Learned estimates of DFT results for known or invented materials (not simulated directly)

Within ML-r2SCAN, trigonal V3TiN2C2 in P3m1 is found to have an atomisation energy per atom of 6.50 eV/atom.